Machine-learning estimates:

We ran ML-r2SCAN+rVV10 on BaSrTiS4 (Pbcn) and found that its predicted bandgap is 2.3 eV.
When the Cs3SbTe4 (201) surface (Pnma) is calculated with ML-r2SCAN+rVV10, the ionisation energy is 4.2 eV.
We ran ML-DFT (r2SCAN) on CsScP2O7 (P21/c) and found that its static k value is 8.
We ran ML-r2SCAN+rVV10 on a film of gadolinium antimonide (100) [Fm-3m] on barium trisulfide (001) [P-421m] (remark: this method failed a lab check) and found that its W_sep is 0.8 J m-2.
We ran ML-r2SCAN+rVV10 with HSE06 band edges on a Sc4C3(110) [I-43d]/molybdenum disulfide (0001) [P63/mmc] junction and found that its VBM of Sc4C3 relative to MoS2 is 1.2 eV.
When the point defect La(Ba) in BaGeF6 (R-3m) (defect formation energy minimized over growth conditions) is calculated with ML-r2SCAN with HSE06 band edges (remark: further charges may be stable), the formation energy ΔE_f with the Fermi level at the center of the bandgap is -0.4 eV.
We ran ML-DFT (r2SCAN) on Li4AlTaO6 (P-3m1) and found that its effective mass (holes) is 2.0 m0.
We ran ML-DFT (r2SCAN) on AuV on amorphous ZrO2 (remark: a learned potential made the glass) and found that its rigid work of separation is 2.0 J m-2.
We ran ML-hybrid DFT (HSE06) on LaBiW2O9 (P21/c) and found that its predicted bandgap is 4.5 eV.
When the (241) surface of CaZrF6 (Cmme) is calculated with ML-DFT (r2SCAN), the ionisation energy is 9.5 eV.
When crystalline AgCr on amorphous ZrO2 with 2 O/nm² between them is calculated with ML-DFT (r2SCAN) (remark: a learned potential made the glass; this method failed a lab check), the eWF is 4.2 eV.
When the point defect As(Se) in NaLaSe2 (I41/amd) is calculated with an ML model of the study of a defect (r2SCAN+rVV10, against HSE06's band edges) (remark: further charges may be stable), the defect formation energy E_f (E_F at midgap, most favorable chemical potentials) is 1.1 eV.